Machine-learning estimates, not calculations

Formula & Symmetry & Case & Method & Remark & Result \\
\hline
4H-SiC & P63mc & In on Si's site next to a vacancy of C & surrogate HSE06 & shallow levels aren't counted & transition level above valence band (+1/0) 1.86 eV \\
GaN & - & nearest-neighbor Te_N–V_Ga pair & ML-estimated HSE06 & shallow levels aren't counted & transition level above valence band (+1/0) 1.35 eV \\
hexagonal La2O3 & P-3m1, trigonal & nearest-neighbor Ge_La–Te_O pair & ML-estimated HSE06 & shallow levels aren't counted & transition level above valence band (-1/-3) 4.46 eV \\
α-Al2O3 & - & nearest-neighbor C_Al–Cu_i pair & ML-HSE06 & shallow levels aren't counted & transition level above valence band (+1/0) 4.16 eV \\
monoclinic HfO2 & - & nearest-neighbor Na_Hf–Na_Hf pair & ML-HSE06 & shallow levels aren't counted & transition level above valence band (-2/-4) 1.99 eV \\
zircon-type HfSiO4 & - & nearest-neighbor As_O–Fe_i pair & surrogate HSE06 & shallow levels aren't counted & transition level above valence band (+6/+5) 0.62 eV \\
2H-MoS2 & P6_3/mmc, hexagonal & nearest-neighbor Ga_Mo–F_i pair & ML-predicted HSE06 & shallow levels aren't counted & transition level above valence band (-1/-2) 0.64 eV \\
h-BN & P63/mmc & C on N's site next to K on B's site & surrogate HSE06 & shallow levels aren't counted & transition level above valence band (0/-1) 2.11 eV \\
Si & - & nearest-neighbor Bi_Si–Li_i pair & ML-predicted HSE06 & shallow levels aren't counted & transition level above valence band (+1/0) 0.94 eV \\
bixbyite In2O3 & Ia-3, cubic & nearest-neighbor C_i–Cl_i pair & estimated HSE06 & shallow levels aren't counted & transition level above valence band (+5/+3) 1.26 eV \\
rutile SnO2 & P42/mnm & Ca on Sn's site next to Nb on Sn's site & estimated HSE06 & shallow levels aren't counted & transition level above valence band (0/-1) 0.85 eV \\
CaF2 & Fm-3m & Ge on Ca's site next to interstitial C & ML-HSE06 & shallow levels aren't counted & transition level above valence band (-1/-2) 7.98 eV \\
AlN & - & nearest-neighbor Y_Al–Li_i pair & estimated HSE06 & shallow levels aren't counted & transition level above valence band (+1/-1) 5.24 eV \\
alpha-quartz SiO2 & - & nearest-neighbor Ca_Si–Ge_Si pair & surrogate HSE06 & shallow levels aren't counted & transition level above valence band (+2/+1) 0.12 eV \\
rhombohedral LaAlO3 & R-3c & C on O's site next to Sn on Al's site & surrogate HSE06 & shallow levels aren't counted & transition level above valence band (+1/0) 2.66 eV \\
diamond (C) & - & nearest-neighbor B_C–O_i pair & ML-estimated HSE06 & shallow levels aren't counted & transition level above valence band (0/-1) 1.14 eV \\